crystal  space group  case  theory  remark  result
TiAl(101)/rock salt-structured NaCl(001) interface  -  -  ML-r2SCAN+rVV10 with HSE06 band edges  -  electron barrier 2.16 eV
Ca4Hf3ZrO12  Pm-3m, cubic  -  ML-PBE0  without LO-TO splitting  highest zone-center phonon frequency 826 cm-1
BaAs2O6  Pbam, orthorhombic  -  ML-HSE06  -  predicted band gap 4.05 eV
In0.5625Al0.1875Ga0.25As/In0.75Al0.25As0.875Sb0.125 heterojunction on a (001) AlSb substrate  -  -  ML-HSE06 + spin-orbit coupling  this method failed a lab check  hole barrier from the first layer into the second 0.01 eV
amorphous Al4Te47Se49  -  -  ML-r2SCAN+rVV10  a learned potential made the glass  formation energy 0.02 eV/atom
ThO2(110)/CaTe(100) interface  -  -  ML-r2SCAN+rVV10 with HSE06 band edges  -  valence offset (film less substrate) -3.22 eV
Co2B(211)/rhombohedral Al2O3(0001)  -  -  ML-r2SCAN+rVV10 with HSE06 band edges  this method failed a lab check  electron barrier 4.75 eV
tungsten containing dissolved chlorine at 700 kelvin  -  -  ML-r2SCAN  -  free energy of segregation to grain boundaries -2.80 eV
Mo3Ru on amorphous HfSiO4  -  -  ML-r2SCAN  a learned potential made the glass; this method failed a lab check  effective work function 4.21 eV
monolayer SnO on Ta2Se  -  -  ML-r2SCAN+rVV10 with HSE06 band edges  this method failed a lab check  electron barrier 1.64 eV
amorphous antimony-phosphorus-tellurium (13 at.% Sb, 38 at.% P and 49 at.% Te)  -  -  ML-r2SCAN+rVV10  a learned potential made the glass  Young's modulus 22.3 GPa
(102) Be2TiSiAs4 surface  I-4, tetragonal  -  ML-r2SCAN+rVV10  -  surface energy 1.05 J/m2
Nb(110)/cubic perovskite-structured KMgF3(110) interface  -  -  ML-r2SCAN+rVV10  this method failed a lab check  work of separation 0.83 J/m²
amorphous Si24Sb21Te29Se26  -  -  ML-r2SCAN+rVV10  a learned potential made the glass  Young's modulus 18.1 GPa
(111) Fe2Si surface  Fddd, orthorhombic  -  ML-r2SCAN  -  work function 4.34 eV
Ag(111)/valentinite-structured Sb2O3(100) interface  -  -  ML-r2SCAN+rVV10 with HSE06 band edges  -  electron barrier 1.05 eV
TaMoN/α-Ga2O3(0001)  -  -  ML-r2SCAN  -  interface energy -2.09 J/m²
hcp Os  -  dilute limit of Al doping  ML-r2SCAN  -  heat of solution from its element 0.03 eV
amorphous arsenic-antimony-phosphorus-selenium (9 at.% As, 27 at.% Sb, 10 at.% P and 54 at.% Se)  -  -  ML-r2SCAN  a learned potential made the glass  static dielectric constant 22.0
K2SnThTe4  Cmc2_1, orthorhombic  -  ML-r2SCAN+rVV10  -  hole mass 0.71 m_e
β-Hf  -  dilute limit of Al doping  ML-r2SCAN  -  heat of solution from its element -0.55 eV
TcRh2Cu  Cmcm  -  ML-PBEsol  -  shear modulus 114 GPa
AlS2  P2_1/c, monoclinic  -  ML-r2SCAN  -  hole mass 1.74 m_e
amorphous Bi63Ni26Pb11 oxide  -  -  ML-r2SCAN+rVV10  a learned potential made the glass  Young's modulus 41.8 GPa